Neural-network predictions for materials that may not exist (not calculations).

Calculations on Ti2Pd6Cu [Fmmm] with ML-r²SCAN yield a plasma frequency of 3.7 eV.